Estimates from a network trained on simulations for possibly hypothetical materials

When non-crystalline (Al₂O₃)₀.₇₇(Sc₂O₃)₀.₁₂(La₂O₃)₀.₁₁ is calculated with ML-r2SCAN meta-GGA (remark: a learned potential made the glass), the zero-frequency dielectric constant is 11.6. We ran ML-r2SCAN meta-GGA on Ag3Tl on amorphous ZrO2 (remark: a learned potential made the glass) and found that its ideal work of separation with unrelaxed surfaces is 0.39 J/m2. We ran ML-r2SCAN meta-GGA on GaMg₂ (P6₃/mmc, No. 194) and found that its room-temperature resistivity is 17.1 μΩ-cm. We ran ML-r2SCAN+rVV10 on 2L-Zn₂Ga₂S₅ (remark: this method failed a lab check) and found that its work of separation is 0.379 J/m2. When H₁₄O₂Se₁₈Ti₄ (P31m, No. 157) is calculated with ML-r2SCAN+rVV10, the hole effective mass is 2.71 mₑ. We ran ML-HSE06 + SOC on the CdSTe (6.25% Te)/InAlAs (31.25% In) heterojunction, pseudomorphic on GaAs(001) (remark: this method failed a lab check) and found that its conduction band offset (In₀.₃₁₂₅Al₀.₆₈₇₅As relative to CdS₀.₉₃₇₅Te₀.₀₆₂₅) is 0.95 eV. When the β-(Al₀.₂₅Ga₀.₇₅)₂O₃/β-AlIn₀.₅Ga₀.₅O₃ heterojunction, pseudomorphic on β-AlGaO₃(010) is calculated with an ML model of a dielectric-dependent hybrid + SOC (remark: this method failed a lab check), the conduction band offset (β-AlIn₀.₅Ga₀.₅O₃ relative to β-Al₀.₅Ga₁.₅O₃) is -0.58 eV. When a-Pr₂O₃/GaN is calculated with ML-r2SCAN with hybrid band edges (remark: a learned potential made the glass; this method failed a lab check; 4f levels left out), the conduction band offset (Pr₂O₃ relative to GaN) is 1.36 eV. We ran ML-HSE06 + SOC on Al0.375Ga0.625As/AlAs0.3125Sb0.6875 on In0.25Al0.75As0.25P0.75(001) (remark: this method failed a lab check) and found that its valence band offset (Al₀.₃₇₅Ga₀.₆₂₅As relative to AlAs₀.₃₁₂₅Sb₀.₆₈₇₅) is -0.68 eV. When a Sᵢ center in Ga₄O₉Sr₃ (P-1, No. 2) is calculated with an ML model of the study of a defect (r2SCAN, against HSE06's band edges) (remark: further charges may be stable), the ΔHf of the defect at EF = E_VBM + Eg/2 in its most favorable growth limit is 2.21 eV. When Ba₃GaPt (P2₁/m, No. 11) is calculated with ML-r2SCAN meta-GGA, the estimated bandgap energy is 0.00 eV. When Hf₃PoTeTi (P4mm, No. 99) is calculated with ML-r2SCAN meta-GGA, the plasma energy ħω_p is 2.61 eV. We ran ML-r2SCAN+rVV10 with HSE06 band edges on a Ba(K) center in InKSe₂ (I-42d, No. 122) (remark: further charges may be stable) and found that its donor level (0/1+) above Ev is 2.15 eV. When OsHCl6 (P-1) is calculated with ML-r2SCAN and r2SCAN+rVV10, the static εr is 6.22. When ILaO₆Sr₂ (Pmn2₁, No. 31) is calculated with ML-r2SCAN meta-GGA, the hole effective mass is 2.75 mₑ. We ran ML-r2SCAN meta-GGA on non-crystalline Si₀.₈Al₀.₂O₁.₄₂₉N₀.₃₁₄ (remark: a learned potential made the glass) and found that its formation energy E_f is -2.54 eV atom⁻¹. We ran ML-r2SCAN+rVV10 on Ba₂K₃NpTe₆ (C2/m, No. 12) and found that its hole effective mass is 3.9 mₑ. When LuO₃Rh(11-20) surface (R3c, No. 161) is calculated with ML-r2SCAN meta-GGA, the ionization energy is 5.11 eV. When LiN₂Ni₂Y (P-3m1, No. 164) is calculated with ML-r2SCAN+rVV10, the enthalpy of formation is -0.75 eV atom⁻¹. We ran ML-HSEsol on CoCuO₄Tl (Pmn2₁, No. 31) and found that its estimated bandgap energy is 1.69 eV. We ran ML-r2SCAN+rVV10 with HSE06 band edges on Nb(110) deposited on LiTaO₃(11−20) and found that its n-type Schottky barrier is 1.04 eV. We ran ML-r2SCAN+rVV10 on a film of Si(100) (Fd-3m) on BaSrTi₂O₆(110) (I4mm) [perovskite (100)] (remark: this method failed a lab check) and found that its work of separation is 1.79 J/m2. When the (101) surface of Sc2BeIn8 (P4/mmm) is calculated with ML-r2SCAN meta-GGA, the E_surf is 0.66 J/m2. We ran ML-r2SCAN meta-GGA on C₆OSbY₄ (P3m1, No. 156) and found that its bulk elastic modulus is 117 GPa.